Estimates for ideal, clean interfaces

surrogate r2SCAN+rVV10 predicts that Pm-3m TbZn(111) on C2/c Nb2O5(100) (remark: this method failed a lab check: work of separation) has a work of separation of 2.7 J/m².

surrogate r2SCAN+rVV10 predicts that the cubic TaN(100)/cubic NiAl(110) interface has a work of separation of 2.5 J/m².

surrogate r2SCAN+rVV10 predicts that the TaN(101̄1) (P6̄2m)/monoclinic TaAs₂(201̄) interface has a work of separation of 2.2 J/m².

surrogate r2SCAN+rVV10 gives the cubic Laves phase MgCu₂(110)/cubic V₃Si(110) interface a work of separation of 4.8 J/m².

surrogate r2SCAN+rVV10 predicts that the hexagonal Dy(0001)/hexagonal Tm(101̄1) interface has a work of separation of 2.3 J/m².

surrogate r2SCAN+rVV10 gives the tetragonal Sn(101)/cubic ZnS(111)B interface (remark: this method failed a lab check: work of separation) a work of separation of 0.8 J/m².

surrogate r2SCAN+rVV10 predicts that W(110) on MoC(10−10) (tungsten carbide structure) (remark: this method has passed no lab check, and failed one on pairs that react) has a work of separation of 6.1 J/m².

surrogate r2SCAN+rVV10 predicts that the face-centered cubic Ni(111)/monoclinic Ba₂Bi₂O₅(101̄) interface (remark: this method failed a lab check: work of separation) has a work of separation of 1 J/m².